Machine-learning estimates, not calculations

* cuprite Cu₂O, Na–Ge defect pair (Na_Cu–Ge_Cu): surrogate DFT-HSE06 E_bind ((Ge_Cu–Na_Cu)[0] formed from Ge_Cu[0] + Na_Cu[0], positive = bound) 0.16 eV
* 3C-SiC (space group F-43m, No. 216), Si–Cl defect pair (Siᵢ–Cl_Si): ML-predicted DFT-HSE06 E_bind ((Cl_Si–Siᵢ)[2+] formed from Cl_Si[0] + Siᵢ[2+], positive = bound) 2.17 eV
* HfO2 (space group Pca21), Mo on Hf's site next to interstitial Li: estimated DFT-HSE06 E_bind (Fermi level in the middle of the gap, positive = bound) 0.07 eV
* zinc blende InP, Cu–Zr defect pair (Cuᵢ–Zr_In): surrogate DFT-HSE06 E_bind ((Zr_In–Cuᵢ)[2+] formed from Zr_In[+] + Cuᵢ[+], positive = bound) -0.24 eV
* 2H-MoS₂ (space group P6₃/mmc, No. 194), Sn–Re defect pair (Sn_Mo–Re_Mo): surrogate DFT-HSE06 E_bind ((Re_Mo–Sn_Mo)[0] formed from Re_Mo[+] + Sn_Mo[-], positive = bound) 0.43 eV
* zinc blende ZnSe (space group F-43m, No. 216), N–C defect pair (Nᵢ–C_Zn): surrogate DFT-HSE06 E_bind (Fermi level at the valence band maximum, positive = bound) 0.68 eV
* wurtzite AlN (space group P6₃mc, No. 186), Na–P defect pair (Naᵢ–P_Al): surrogate DFT-HSE06 E_bind ((P_Al–Naᵢ)[3+] formed from P_Al[2+] + Naᵢ[+], positive = bound) -1.06 eV
* bixbyite In₂O₃ (space group Ia-3, No. 206), Be–Ba defect pair (Be_In–Ba_In): ML-estimated DFT-HSE06 E_bind ((Ba_In–Be_In)[2-] formed from Ba_In[-] + Be_In[-], positive = bound) 0.21 eV
* rutile TiO₂, Cu–Ca defect pair (Cuᵢ–Ca_Ti): estimated DFT-HSE06 E_bind ((Ca_Ti–Cuᵢ)[2+] formed from Ca_Ti[0] + Cuᵢ[2+], positive = bound) 0.27 eV
* bromellite (BeO), Hf–Hf defect pair (Hf_Be–Hf_Be): ML-DFT-HSE06 E_bind (neutral defects, positive = bound) 2.03 eV
* zircon-type ZrSiO₄, vacancy–Ba defect pair (V_O–Ba_Zr): ML-predicted DFT-HSE06 E_bind ((Ba_Zr–V_O)[2+] formed from Ba_Zr[0] + V_O[2+], positive = bound) 1.6 eV
* sphalerite-type CdTe, O–In defect pair (Oᵢ–In_Cd): ML-estimated DFT-HSE06 E_bind (Fermi level at the conduction band minimum, positive = bound) 0.12 eV
* wurtzite GaN (space group P6₃mc, No. 186), W–Ta defect pair (W_Ga–Ta_Ga): ML-predicted DFT-HSE06 E_bind ((Ta_Ga–W_Ga)[4+] formed from Ta_Ga[2+] + W_Ga[2+], positive = bound) -1.62 eV
* beta-Si₃N₄ (space group P6₃/m, No. 176), Ta–C defect pair (Ta_Si–C_Si): estimated DFT-HSE06 E_bind ((C_Si–Ta_Si)[+] formed from C_Si[0] + Ta_Si[+], positive = bound) 0.69 eV
* N2 O1 Si2 (space group Cmc2₁, No. 36), Co–Be defect pair (Coᵢ–Be_Si): ML-predicted DFT-HSE06 E_bind ((Be_Si–Coᵢ)[-] formed from Be_Si[2-] + Coᵢ[+], positive = bound) 2.44 eV
* alpha-Al2O3 (space group R-3c), In on Al's site next to interstitial C: ML-predicted DFT-HSE06 E_bind (neutral defects, positive = bound) 0.34 eV
* CuAu-I ordered In₀.₅Ga₀.₅As (space group P-4m2, No. 115), O–F defect pair (O_As–F_As), an ordered alloy: estimated DFT-HSE06 E_bind (neutral defects, positive = bound) 0.69 eV
* ZB GaAs, Ta–Ni defect pair (Ta_Ga–Ni_Ga): ML-DFT-HSE06 E_bind ((Ni_Ga–Ta_Ga)[0] formed from Ni_Ga[-] + Ta_Ga[+], positive = bound) 0.29 eV
* A-type La₂O₃, O–Cu defect pair (Oᵢ–Cuᵢ): ML-DFT-HSE06 E_bind ((Cuᵢ–Oᵢ)[2+] formed from Cuᵢ[2+] + Oᵢ[0], positive = bound) 0.17 eV
* diamond-cubic Ge (space group Fd-3m, No. 227), O–Cu defect pair (Oᵢ–Cuᵢ): ML-DFT-HSE06 E_bind (neutral defects, positive = bound) 0.25 eV
* m-ZrO₂, interstitial vanadium atom next to N substituting for O: surrogate DFT-HSE06 E_bind ((N_O–vanadiumᵢ)[+] formed from N_O[-] + vanadiumᵢ[2+], positive = bound) 0.93 eV
* alpha-SnO, Mn–Hf defect pair (Mn_Sn–Hf_Sn): surrogate DFT-HSE06 E_bind ((Hf_Sn–Mn_Sn)[-] formed from Hf_Sn[0] + Mn_Sn[-], positive = bound) 0.14 eV
* alpha-quartz SiO₂ (space group P3₂21, No. 154), H–Ga defect pair (Hᵢ–Ga_Si): estimated DFT-HSE06 E_bind ((Ga_Si–Hᵢ)[0] formed from Ga_Si[-] + Hᵢ[+], positive = bound) 1.81 eV
* rhombohedral LaAlO₃ (space group R-3c, No. 167), W–W defect pair (W_Al–W_Al): ML-DFT-HSE06 E_bind (Fermi level at the conduction band minimum, positive = bound) 0.77 eV
* wurtzite ZnO (space group P63mc), La on Zn's site next to a vacancy of Zn: surrogate DFT-HSE06 E_bind ((La_Zn–V_Zn)[-] formed from La_Zn[+] + V_Zn[2-], positive = bound) 1.47 eV
* diamond cubic Si (space group Fd-3m, No. 227), Ni–Ge defect pair (Niᵢ–Ge_Si): ML-DFT-HSE06 E_bind (neutral defects, positive = bound) -0.07 eV
* rutile GeO₂ (space group P4₂/mnm, No. 136), Sb–Mo defect pair (Sb_Ge–Mo_Ge): estimated DFT-HSE06 E_bind ((Mo_Ge–Sb_Ge)[+] formed from Mo_Ge[0] + Sb_Ge[+], positive = bound) 0.16 eV
* InGaZnO4 (space group P2/m), Ta on Ga's site next to Y on In's site, an ordered alloy: ML-estimated DFT-HSE06 E_bind (neutral defects, positive = bound) 0.14 eV
* monoclinic Ga₂O₃, Ga–As defect pair (Ga_O–As_O): estimated DFT-HSE06 E_bind ((As_O–Ga_O)[2+] formed from As_O[-] + Ga_O[3+], positive = bound) 2.38 eV
* cubic Sc2O3 (space group Ia-3), Mo on Sc's site next to interstitial Fe: ML-estimated DFT-HSE06 E_bind ((Mo_Sc–Feᵢ)[4+] formed from Mo_Sc[2+] + Feᵢ[2+], positive = bound) -0.75 eV
* c-BN, vacancy–Ga defect pair (V_B–Ga_B): estimated DFT-HSE06 E_bind ((Ga_B–V_B)[-] formed from Ga_B[0] + V_B[-], positive = bound) 0.91 eV
* ordered Hf₀.₅Zr₀.₅O₂ (space group Pc, No. 7), Ta–Mg defect pair (Ta_Zr–Mg_Hf), an ordered alloy: ML-estimated DFT-HSE06 E_bind ((Mg_Hf–Ta_Zr)[+] formed from Mg_Hf[0] + Ta_Zr[+], positive = bound) 0.28 eV